At the ML-r²SCAN with HSE06 band edges level, the diamond(110)–HfGe₂ interface (remark: this method failed a lab check) shows an Ec − EF at the interface of 4.25 eV.
According to ML-r²SCAN with HSE06 band edges, the AlP(110)–Mo₂B interface (remark: this method failed a lab check) has an Ec − EF at the interface of 0.60 eV.
At the ML-r²SCAN with HSE06 band edges level, Sc5Si3 on Si(001), with segregated P (remark: this method failed a lab check) shows an Ec − EF at the interface of 0.19 eV.
At the ML-r²SCAN with HSE06 band edges level, ZrAs on AlGaN2(10-10) (remark: this method failed a lab check) shows an Ec − EF at the interface of 1.50 eV.
According to ML-r²SCAN with HSE06 band edges, the AlGaAs₂(110)–IrTe₂ interface (remark: this method failed a lab check) has an Ec − EF at the interface of 1.05 eV.
According to ML-r²SCAN with HSE06 band edges, the CdTe(001)–ZrRh₃ interface (remark: this method failed a lab check) has an Ec − EF at the interface of 0.47 eV.
According to ML-r²SCAN with HSE06 band edges, the AlN(0001)–Ca₅Au₂ interface (remark: this method failed a lab check) has an Ec − EF at the interface of 2.26 eV.
At the ML-r²SCAN with HSE06 band edges level, the CdTe(001)–Zr₂Rh interface (remark: this method failed a lab check) shows an Ec − EF at the interface of 0.32 eV.
According to ML-r²SCAN with HSE06 band edges, the Si(001)–YPt₂ interface, with segregated Cl (remark: this method failed a lab check) has an Ec − EF at the interface of 0.50 eV.
At the ML-r²SCAN with HSE06 band edges level, the 3C-SiC(001)–PtSi interface (remark: this method failed a lab check) shows an Ec − EF at the interface of 0.60 eV.
At the ML-r²SCAN with HSE06 band edges level, the In₂AsP(001)–YRh₅ interface (remark: this method failed a lab check) shows an Ec − EF at the interface of -0.11 eV.
At the ML-r²SCAN with HSE06 band edges level, the InAlAs₂(001)–ScNiSi interface (remark: this method failed a lab check) shows an Ec − EF at the interface of 0.40 eV.
At the ML-r²SCAN with HSE06 band edges level, the Si(111)–Pd₂Ge interface, with segregated Mg (remark: this method failed a lab check) shows an Ec − EF at the interface of 0.56 eV.
According to ML-r²SCAN with HSE06 band edges, the ZnO(101̄0)–WIr₃ interface (remark: this method failed a lab check) has an Ec − EF at the interface of 0.06 eV.
At the ML-r²SCAN with HSE06 band edges level, Ru2P on InP(001) (remark: this method failed a lab check) shows an Ec − EF at the interface of 0.33 eV.
At the ML-r²SCAN with HSE06 band edges level, CoGa3 on ZnSe(001) (remark: this method failed a lab check) shows an Ec − EF at the interface of 0.85 eV.
According to ML-r²SCAN with HSE06 band edges, the BAs(001)–Y₅Sn₃ interface (remark: this method failed a lab check) has an Ec − EF at the interface of 1.06 eV.
At the ML-r²SCAN with HSE06 band edges level, the Si(110)–TiSe interface, with segregated Te (remark: this method failed a lab check) shows an Ec − EF at the interface of 0.30 eV.
At the ML-r²SCAN with HSE06 band edges level, the Si(001)–LaIr₅ interface, with segregated Ba (remark: this method failed a lab check) shows an Ec − EF at the interface of 0.42 eV.
At the ML-r²SCAN with HSE06 band edges level, WP2 on ZnO(0001) (remark: this method failed a lab check) shows an Ec − EF at the interface of -0.24 eV.
At the ML-r²SCAN with HSE06 band edges level, the Ga₂AsSb(001)–Au₂Ga interface (remark: this method failed a lab check) shows an Ec − EF at the interface of 0.26 eV.
At the ML-r²SCAN with HSE06 band edges level, the AlN(0001̄)–C₄₉-TiSi₂ interface (remark: this method failed a lab check) shows an Ec − EF at the interface of 2.27 eV.
At the ML-r²SCAN with HSE06 band edges level, CuAl on AlGaSb2(001) (remark: this method failed a lab check) shows an Ec − EF at the interface of 0.41 eV.
At the ML-r²SCAN with HSE06 band edges level, the Cd₂SeTe(001)–PdTe₂ interface (remark: this method failed a lab check) shows an Ec − EF at the interface of 0.42 eV.